ML estimates for known or invented materials

We ran ML-DFT (r2SCAN) on Hf3Ga5Fe6Pt4Au2 (I-4m2) and found that its CIELAB lightness is 76.7.
When Sr2MgIn5 (I4/mmm) is calculated with ML-DFT (r2SCAN), the CIELAB lightness is 91.3.